Estimated by a model fitted to DFT

According to ML-DFT-r2SCAN, diffusion of interstitial C in tetragonal SnO (q = +2) has a migration barrier of 1.07 eV.
At the ML-DFT-r2SCAN level, diffusion of interstitial N in rutile GeO2 (q = 0) shows a migration barrier of 1.25 eV.
According to ML-DFT-r2SCAN, Te migration by the vacancy mechanism in ZrN in Fm-3m (rock-salt, on N's site, paired with a vacancy of N) has a migration barrier of 4.23 eV.
According to surrogate DFT-r2SCAN, V_{As}-mediated Cl_{As} diffusion in zinc-blende AlAs (q = -1) has a migration barrier of 2.77 eV.
At the surrogate DFT-r2SCAN level, V_{Zr}-mediated Ge_{Zr} diffusion in tetragonal ZrO2 (q = -4) shows a migration barrier of 2.79 eV.
According to ML-estimated DFT-r2SCAN, Zn migration by the vacancy mechanism in TiO2 in P42/mnm (rutile, on Ti's site, paired with a vacancy of Ti, charge -6) has a migration barrier of 1.59 eV.
At the ML-estimated DFT-r2SCAN level, diffusion of interstitial Ti in diamond-cubic Si (q = +2) shows a migration barrier of 1.61 eV.
According to ML-estimated DFT-r2SCAN, diffusion of interstitial Mo in cuprite Cu2O (q = +3) has a migration barrier of 0.82 eV.